According to ML-r2SCAN+rVV10, Cr(110) on a calcium hexaboride-structured YB₆(111) substrate (remark: this method failed a lab check) has a work of separation (WoS) of 3.16 J m⁻².
According to ML-r2SCAN with HSE06 band edges, the GdSi/H-terminated diamond(001) contact (remark: this method failed a lab check; 4f levels left out) has a Φ_Bn of 3.64 eV.
At the ML-DFT-r2SCAN level, CuPd₆Ti (space group P4/mmm, No. 123) shows a bulk modulus K of 185 GPa.
At the ML-DFT-r2SCAN level, a ZrSi₃/ZrO₂ stack (remark: a learned potential made the glass; this method failed a lab check) shows an effective work function of the metal on the dielectric of 3.91 eV.